monolayer SnSe2 in contact with Sb(0001)
functional: ML-r²SCAN+rVV10 with HSE06 band edges
remark: this method failed a lab check
electron barrier: 0.1 eV

monolayer HfSe2 in contact with Ga(010)
functional: ML-r²SCAN+rVV10 with HSE06 band edges
remark: this method failed a lab check
electron barrier: 0.2 eV

monolayer HfS2 in contact with ZrSiSe
functional: ML-r²SCAN+rVV10 with HSE06 band edges
remark: this method failed a lab check
electron barrier: 0.3 eV

monolayer arsenene in contact with CoSi2(110)
functional: ML-r²SCAN+rVV10 with HSE06 band edges
remark: this method failed a lab check
electron barrier: 0.7 eV

monolayer MoTe2 in contact with Mo(100)
functional: ML-r²SCAN+rVV10 with HSE06 band edges
remark: this method failed a lab check
electron barrier: 0.7 eV

monolayer BiOI in contact with TaN(110)
functional: ML-r²SCAN+rVV10 with HSE06 band edges
remark: this method failed a lab check
electron barrier: -0.7 eV

monolayer BiOCl on graphite
functional: ML-r²SCAN+rVV10 with HSE06 band edges
remark: this method failed a lab check
electron barrier: 0.0 eV

monolayer SnS in contact with HfSiS
functional: ML-r²SCAN+rVV10 with HSE06 band edges
remark: this method failed a lab check
electron barrier: 1.6 eV

monolayer PtSe2 on As(0001)
functional: ML-r²SCAN+rVV10 with HSE06 band edges
remark: this method failed a lab check
electron barrier: 0.4 eV

monolayer HfSe2 in contact with Ir(110)
functional: ML-r²SCAN+rVV10 with HSE06 band edges
remark: this method failed a lab check
electron barrier: 0.4 eV

monolayer InSe on Re(0001)
functional: ML-r²SCAN+rVV10 with HSE06 band edges
remark: this method failed a lab check
electron barrier: 0.7 eV

monolayer WSSe (Se side down) on Au(110)
functional: ML-r²SCAN+rVV10 with HSE06 band edges
remark: this method failed a lab check
electron barrier: 0.9 eV

monolayer WS2 in contact with Cu3Au(111)
functional: ML-r²SCAN+rVV10 with HSE06 band edges
remark: this method failed a lab check
electron barrier: 0.6 eV

monolayer WSi2N4 in contact with 1T-TaSe2
functional: ML-r²SCAN+rVV10 with HSE06 band edges
remark: this method failed a lab check
electron barrier: 2.0 eV

monolayer SnS in contact with NiTe2
functional: ML-r²SCAN+rVV10 with HSE06 band edges
remark: this method failed a lab check
electron barrier: 1.2 eV

monolayer WSSe (Se side down) on Tl(0001)
functional: ML-r²SCAN+rVV10 with HSE06 band edges
remark: this method failed a lab check
electron barrier: 0.5 eV

monolayer WSSe (Se side down) in contact with Os(0001)
functional: ML-r²SCAN+rVV10 with HSE06 band edges
remark: this method failed a lab check
electron barrier: 1.0 eV

monolayer WSi2N4 in contact with AuIn2(111)
functional: ML-r²SCAN+rVV10 with HSE06 band edges
remark: this method failed a lab check
electron barrier: 0.9 eV

monolayer SnSe in contact with TiTe2
functional: ML-r²SCAN+rVV10 with HSE06 band edges
remark: this method failed a lab check
electron barrier: 1.4 eV

monolayer MoSe2 in contact with Rh(111)
functional: ML-r²SCAN+rVV10 with HSE06 band edges
remark: this method failed a lab check
electron barrier: 0.9 eV

monolayer Bi2Te3 on Ag(110)
functional: ML-r²SCAN+rVV10 with HSE06 band edges
remark: this method failed a lab check
electron barrier: -0.8 eV

monolayer PbI2 on NiSi2(111)
functional: ML-r²SCAN+rVV10 with HSE06 band edges
remark: this method failed a lab check
electron barrier: 0.2 eV

monolayer HfSe2 in contact with Ta2Se
functional: ML-r²SCAN+rVV10 with HSE06 band edges
remark: this method failed a lab check
electron barrier: 0.2 eV

monolayer WSSe (Se side down) on ZrSiTe
functional: ML-r²SCAN+rVV10 with HSE06 band edges
remark: this method failed a lab check
electron barrier: 1.6 eV